{"formula": "AgCdZnAlTe4", "sg": "I-4, No. 82", "xc": "ML-r2SCAN", "electron effective mass [m_e]": 0.128}
{"formula": "bismuth manganese sulfide (Bi4MnS7)", "sg": "P4_2/m, No. 84", "xc": "ML-r2SCAN+rVV10", "electron effective mass [m_e]": 0.36}
{"formula": "TlTaO2F2", "sg": "P2_1/c, No. 14", "xc": "ML-r2SCAN", "electron effective mass [m_e]": 1.77}
{"formula": "Cs10Na5Tl15I18Br12", "sg": "Pna2_1, No. 33", "xc": "ML-r2SCAN+rVV10", "electron effective mass [m_e]": 0.69}
{"formula": "radium lanthanum palladium oxide (RaLa2PdO5)", "sg": "I4/mcm, No. 140", "xc": "ML-r2SCAN", "electron effective mass [m_e]": 5.2}
{"formula": "RaPH17C13O4", "sg": "I-42m, No. 121", "xc": "ML-r2SCAN+rVV10", "electron effective mass [m_e]": 3.2}
{"formula": "potassium cerium lanthanum sulfide (K3CeLa2S6)", "sg": "C2/m, No. 12", "xc": "ML-r2SCAN+rVV10", "electron effective mass [m_e]": 1.64}
{"formula": "sodium cadmium iridium chloride (NaCdIrCl6)", "sg": "P-31c, No. 163", "xc": "ML-r2SCAN+rVV10", "electron effective mass [m_e]": 4.6}
{"formula": "ordered GeSe0.25Te0.75", "sg": "Pm, No. 6", "xc": "ML-r2SCAN+rVV10", "electron effective mass [m_e]": 0.228}
{"formula": "AsP2W2O12", "sg": "P21/c", "xc": "ML-r2SCAN+U", "electron effective mass [m_e]": 3.5}
{"formula": "CaLaYCrO8", "sg": "Pc, No. 7", "xc": "ML-r2SCAN", "electron effective mass [m_e]": 11.4}
{"formula": "calcium scandium silver selenide (CaScAgSe3)", "sg": "P2_1/m, No. 11", "xc": "ML-r2SCAN+rVV10", "electron effective mass [m_e]": 0.55}